Surrogate-model predictions

Crystal & Space group & Case & Functional & Remark & Result \\
\hline
α-Al2O3 & - & Cd atom occupying an Al site next to a H interstitial & ML-estimated HSE06 & shallow levels aren't counted & energy of the +2/+1 transition above the valence band top 0.25 eV \\
monoclinic HfO2 & - & In_Hf-N_i pair & estimated HSE06 & shallow levels aren't counted & transition level above valence band (-2/-4) 3.92 eV \\
β-Si3N4 & - & nearest-neighbour pair of the La-on-Si substitution and an interstitial Cr atom & ML-HSE06 & - & energy gain upon La_Si(0) + Cr_i(+2) → La_Si–Cr_i(+2) 1.78 eV \\
anatase TiO2 & - & As on Ti's site next to interstitial Mn & surrogate HSE06 & - & energy lowering upon pairing, As_Ti(+1) + Mn_i(+4) → As_Ti–Mn_i(+5) 0.06 eV \\
alpha-quartz SiO2 & P3221 & one Re atom in place of a host Si atom and the F-on-O substitution side by side & ML-estimated HSE06 & - & fixed-charge binding energy for F_O(-1) + Re_Si(-1) → F_O–Re_Si(-2) 0.66 eV \\
wurtzite AlN & - & 1NN complex of C on the Al sublattice with a single Sc atom replacing Al & ML-predicted HSE06 & - & binding energy (positive if they attract) (C_Al(-3) + Sc_Al(0) → C_Al–Sc_Al(-3)) 0.81 eV \\
cuprite Cu2O & - & Ag atom occupying a Cu site next to P substituting for O & surrogate HSE06 & - & binding energy (positive if they attract) (Ag_Cu(0) + P_O(+1) → Ag_Cu–P_O(+1)) 0.5 eV \\
wurtzite GaN & - & nearest-neighbor pair of a N_i interstitial and a tin atom occupying a gallium site & estimated HSE06 & - & charge-conserving binding energy for Sn_Ga(+1) + N_i(-1) → Sn_Ga–N_i(0) 0.68 eV \\
hafnon, HfSiO4 & - & complex of a C_Hf substitution and a K_Hf substitution & ML-HSE06 & - & binding energy of the +1 complex 2.18 eV \\
CuAu-type InGaAs2 & - & Li_i defect directly beside interstitial O, an ordered alloy & estimated HSE06 & - & binding energy (positive if they attract) (Fermi level at the conduction band's bottom) 0.28 eV \\
4H-SiC & P63mc & Bi on C's site next to Ti on C's site & ML-predicted HSE06 & shallow levels aren't counted & location of ε(+3/+2) above the valence band edge 0.32 eV \\
CaF2 & Fm-3m & As migration by the vacancy mechanism, fluorite-type, on F's site, paired with a vacancy of F, charge +1 & estimated HSE06 & - & migration barrier 2 eV \\
Si & Fd-3m & vacancy-mediated gold diffusion, diamond-cubic, on Si's site, paired with a vacancy of Si, charge -1 & ML-estimated HSE06 & - & migration barrier 1.6 eV \\
HfZrO4 & Pc & Be replacing a Hf atom next to a Na atom at an interstitial site, an ordered alloy & ML-predicted HSE06 & - & binding energy (positive if they attract) (Be_Hf(-2) + Na_i(+1) → Be_Hf–Na_i(-1)) 1.48 eV \\
crystalline InGaZnO4, with Ga and Zn ordered in rows & - & Sr atom occupying an In site paired with Ta at a Ga site & ML-estimated HSE06 & - & binding energy (positive if they attract) (between neutral defects) 3.21 eV \\
beta-Ga2O3 & - & N occupying one O site immediately neighbouring substitutional C on the O site & estimated HSE06 & - & charge-conserving binding energy for C_O(+3) + N_O(0) → C_O–N_O(+3) 3.25 eV \\
GaP & F-43m & Na_Ga with a neighbouring V_Ga, q = -5, zinc-blende & ML-r2SCAN & - & kinetic barrier to long-range diffusion 2.13 eV \\
orthorhombic Si2N2O & - & vacant Si site directly beside Fe at a site normally held by Si & surrogate HSE06 & - & binding energy of the pair in charge state -2 0.55 eV \\
zinc-blende GaAs & - & Ni at an interstitial site in the first coordination shell of an interstitial Mn atom & estimated HSE06 & - & binding energy for E_F pinned at the valence band's top -0.06 eV \\
h-BN & - & Mg_B substitutional defect immediately neighbouring Ga on the N sublattice & surrogate HSE06 & - & binding energy, neutral complex from neutral partners 3.08 eV \\
zinc-blende CdTe & - & F on Te's site next to interstitial Mn & ML-estimated HSE06 & - & neutral-state association energy 0.92 eV \\
germanium & - & I on Ge's site next to Sn on Ge's site & ML-estimated HSE06 & shallow levels aren't counted & E(+2/+1) − E_VBM 0.39 eV \\
YOF & R-3m & Sb(i) [-1], rhombohedral & estimated HSE06 & - & migration barrier 1.12 eV \\
zinc-blende BAs & - & Hf at a B site paired with substitutional Sr on the B sublattice & estimated HSE06 & - & binding energy associated with Hf_B(+1) + Sr_B(+1) → Hf_B–Sr_B(+2) 0.14 eV \\